Formula, Method, Mass density ρm [g/cm3]
amorphous As84Y9La7 oxynitride with 34% N, an ML model of a learned potential, 4.44